Machine-learning estimates, not calculations

ML-r2SCAN+rVV10 run on rhombohedral PdCoO2(01-15)/chalcopyrite CuAlTe2(110) interface (remark: this method failed a lab check: work of separation) finished: work of separation = 1.65 J/m²
ML-r2SCAN+rVV10 run on fcc Co(100)/tetragonal Zr3GeO8(001) interface (remark: this method failed a lab check: work of separation) finished: work of separation = 1.82 J/m²
ML-r2SCAN+rVV10 run on monoclinic Hf2Te(100)/fluorite-type NiSi2(111) interface finished: work of separation = 2.03 J/m²
ML-r2SCAN+rVV10 run on Mn5Si3-type Y5Si3(0001)/fcc Ag(111) interface finished: work of separation = 1.79 J/m²